These calculated values have been blurred a little, so none is exact.

System: Ru interstitial migration in zinc-blende indium phosphide (neutral, unpaired electrons: 2); functional: approximate r²SCAN; barrier to long-range migration in three dimensions: about 0.6 eV.
Question: For In in the W matrix (T = 750 K), what is the minimum segregation energy in approximate r²SCAN? Answer: -1.6 eV.
Here the interface segregation energy with respect to a bulk-like site in In₀.₅Al₀.₅As for Mg in place of Al or In at the interface of In0.5Al0.5As on InP(001) (0.72×10¹⁴ per cm²) is given by approximate r²SCAN as -0.05 eV.
Applied to an interfacial Be_Ge or Be_Si defect in the Si₀.₅Ge₀.₅/Si(110) heterostructure (0.6×10¹⁴ per cm²) (remark: the alloy is an ordered stand-in), approximate r²SCAN gives the interface segregation energy with respect to a bulk-like site in Si₀.₅Ge₀.₅ as about 0.08 eV.
For sulfur occupying the silicon site at the interface of GaP grown on (001)-oriented silicon (1.69×10¹⁴ per cm²), the substitutional impurity energy in the bulk of the silicon, referenced to the principal interfacial site at the approximate HSE06 level of theory is about 0.3 eV.
With the approximate r²SCAN functional, the interface segregation energy with respect to a bulk-like site in Si₀.₅Ge₀.₅ for the F interstitial at the interface between Si₀.₅Ge₀.₅ and the Si(001) substrate (0.84×10¹⁴ per cm²) (remark: the alloy is an ordered stand-in) works out to about 0.15 eV.
Within the approximate r²SCAN approximation, the metastable trap level Et − Ev (0/-1) for Mg on Ga's site next to a vacancy of Ga in β-Ga2O3 (C2/m) (remark: Mg_Ga–v_Ga(0) can rearrange into a lower defect; Mg_Ga–v_Ga(-1) has rearranged away from the named sites; Mg_Ga–v_Ga can rearrange into a lower defect) takes the value about -0.1 eV.
This section concerns the B-B pair (B_Mg–B_Mg) in MgO (magnesium oxide) (Fm3̄m), whose binding energy Eb for EF at the VBM (> 0 is attractive) in approximate HSE06 is about 0.70 eV.
Entry for W migration by the vacancy mechanism in Nb (Im-3m, bcc, on Nb's site, paired with a vacancy of Nb): approximate r²SCAN monovacancy formation energy = 3.19 eV.
Note on the N-N pair (N_O–N_O) in cubic yttrium oxide: trap level Et − Ev (+1/-2) with approximate PBE0 is 4.03 eV.
In approximate HSE06, the metastable trap level Et − Ev (-1/-2) associated with the O-H pair (O_F–Hᵢ) in CaF₂ (calcium fluoride) (Fm3̄m) is about 6.3 eV.
We report the approximate r²SCAN energy barrier for migration along [0 0 1] for O interstitial migration in hcp ruthenium as about 0.97 eV.
For the valence band step from the second layer to the first layer of Al0.8125Ga0.1875Sb/InAs0.8125Sb0.1875 on InAs0.8125Sb0.1875(001), approximate HSE06 with spin–orbit coupling yields -0.24 eV.
In approximate r²SCAN, the rigid work of separation associated with a film of crystalline Nb₃VC₄ on HfO₂, interfacial oxygen 2 nm⁻² (remark: a learned potential made the glass) is 2.93 J m⁻².
If approximate HSE06 is used for Li migration by the interstitial mechanism in GaSb (F-43m, zinc-blende, charge +1), the resulting barrier to long-range migration in three dimensions is about 0.4 eV.
The value we adopt for the approximate HSE06 binding energy Eb for neutral defects (> 0 is attractive) of the Sb-Si pair (Sb_Ge–Si_Ge) in rutile germanium dioxide is about 0.1 eV.
